In place of calculations or measurements, all entries below give a machine-learned model's estimate of what the named method would yield. Some random noise has been added.

Based on ML-HSE06, the pair binding energy for interstitial vanadium trapped at a vacant O site in crystalline InGaZnO4, with Ga and Zn ordered in rows (remark: all defects neutral) is estimated at 0.9 eV.
Density functional theory with ML-r2SCAN puts the segregation energy (best interface site versus semiconductor bulk, negative values favour pile-up) for an extra vanadium atom between lattice sites at the plane of contact between Ru2Si and SiGe(001) (remark: an idealized interface) at -1.48 eV.
Q: What is the ML-HSE06 binding energy (neutral pair relative to its separate neutral parts, positive if bound) for an interstitial Fe atom immediately neighbouring a single Ti interstitial in zinc-blende InP? A: 2.37 eV.
Property: segregation energy (dopant energy at the best interface site minus that inside the semiconductor); system: P occupying one Si site placed at the TaRu (relaxed from COD 1523017)-on-Si(111) interface (remark: an idealized interface); ML-r2SCAN value: -1.0 eV.
The best-site segregation energy (interface minus semiconductor interior) that ML-r2SCAN assigns to B substituting for Si at the Cd (hcp)/Si(001) interface (remark: an idealized interface) is -0.3 eV.
The ML-r2SCAN number for the minimum segregation energy (interface minus semiconductor interior, at the most favourable site) of N at a site normally held by Ge at the plane of contact between Ta5Si3 and Ge(001) (remark: an idealized interface) is about -3.72 eV.
The ML-r2SCAN energy of segregation (dopant at the optimal interface site minus dopant in the semiconductor) for a single Te atom replacing Si placed at the Ca5Ge3 (relaxed from COD 1525750)-on-Si(001) interface (remark: an idealized interface) is -2.5 eV.
Result for a complex of Cr at a site normally held by Ge and In at a site normally held by Ge at nearest-neighbour separation in Ge (remark: all defects neutral), ML-HSE06 level, pair binding energy: 0.16 eV.
The ML-HSE06 pair stabilization energy (energy saved by combining two neutral defects into a neutral complex) for the first-neighbour pair formed by a single Ag atom replacing Ge and Na at an interstitial site in SiGe, ordered as zinc blende (the real alloy is random) is 1.32 eV.
Property: interfacial work of separation (both surfaces relaxed, impurity retained by the one that binds it more strongly); system: Zr-ended 211 MAX-type Zr2SnC(0001) covered first with an amount of Zr equivalent to 0.56 ML and then with CuZn(110) (remark: this method has passed no lab check, and failed one on pairs that react); ML-r2SCAN+rVV10 value: 3.2 J/m².
Evaluating the pair dissociation energy (energy needed to split the neutral pair into isolated neutral defects) for the Ti adatom and substitutional Si on the Mo site in adjacent positions in the monolayer MoS2 lattice with ML-HSE06 gives 3.47 eV.
In the ML-HSE06 description of Mo at a site normally held by Hf with the Si-on-O substitution as its nearest neighbour in HfO2 (Pca21), the neutral-pair binding energy is 1.50 eV.
